Estimates from a network trained on simulations for possibly hypothetical materials (not first-principles results):

Calculations on NaO₃Ta [Pnma] with ML-r²SCAN+U yield a vibrational contribution to the free energy at 600 K of -65 meV/atom.

Calculations on AgCoRb₂Te₄ [I4̄2m] with ML-r²SCAN+rVV10 yield a vibrational contribution to the free energy at 600 K of -262 meV/atom.

With ML-r²SCAN, we obtain for H₃Tl [R3̄c] a vibrational contribution to the free energy at 600 K of 22 meV/atom.

Calculations on CdF₂ [R3̄m] with ML-r²SCAN+rVV10 yield a vibrational contribution to the free energy at 600 K of -116 meV/atom.

Calculations on MnO₃Ru [R3̄] with ML-r²SCAN+U yield a vibrational contribution to the free energy at 600 K of -44 meV/atom.

With ML-r²SCAN, we obtain for Ge₂Ir₄Sc₃ [P3̄m1] a vibrational contribution to the free energy at 600 K of -164 meV/atom.

With ML-r²SCAN, we obtain for AgB₂ [P6/mmm] a vibrational contribution to the free energy at 600 K of -30 meV/atom.

Calculations on C₃H₅N₇O₂ [Cc] with ML-r²SCAN yield a vibrational contribution to the free energy at 600 K of 121 meV/atom.